Provenance: each value below was estimated by a machine-learned model emulating the named method, and none was calculated or measured. Some random noise has been added.

Estimated dopant segregation energy for an extra cobalt atom between lattice sites where Hf meets SiGe (001) (remark: an idealized interface) (surrogate r²SCAN): about -1.9 eV.
Surrogate HSE predicts the E_b for neutral defects (isolated defects minus complex) for Zn on Ce's site next to interstitial H in ceria (CeO2) (Fm-3m) to be about 3.6 eV.
For the Bi-Sc pair (BiC–ScSi) in 3C-CSi, surrogate HSE gives the pairing energy (energy released on pairing) for neutral pair from neutral constituents as 2.35 eV.
What does surrogate r²SCAN give for the relaxed work of adhesion of CuPd (110) in contact with Mo2N (001) across an interface containing an amount of hydrogen equivalent to 0.58 ML (remark: not checked against measurements)? 2.1 J m-2.
When the Sc-Se pair (ScLa–SeO) in rhombohedral lanthanum aluminate (R-3c, rhombohedral) is treated with surrogate HSE, the binding energy for neutral pair from neutral constituents (positive if bound) is 1.73 eV.
Next is the (Co<sub>i</sub>–Co<sub>i</sub>) defect complex in zinc-blende SiGe (an ordered alloy), where surrogate HSE puts the binding energy (positive if they attract) (between neutral defects) at 0.4 eV.
The segregation energy per dopant atom for the hydrogen interstitial at the plane of contact between CaGe and Si (110) (remark: an idealized interface), according to surrogate r²SCAN, is -1.4 eV.
